Properties predicted by machine learning (not first-principles results).

Within ML-r2SCAN, amorphous Fe0.6Zr0.2Mo0.12Ga0.08 (remark: a learned potential made the glass) is found to have a mass density (ρ) of 7.74 g cm⁻³.
Within ML-r2SCAN, amorphous Fe0.66Ta0.21C0.13 (remark: a learned potential made the glass) is found to have a mass density (ρ) of 10.31 g cm⁻³.
amorphous W80Ti16P4 was studied in ML-r2SCAN (remark: a learned potential made the glass), where its mass density (ρ) equals 15.94 g cm⁻³.
amorphous P0.73S0.2As0.07 was studied in ML-r2SCAN+rVV10 (remark: a learned potential made the glass), where its mass density (ρ) equals 2.70 g cm⁻³.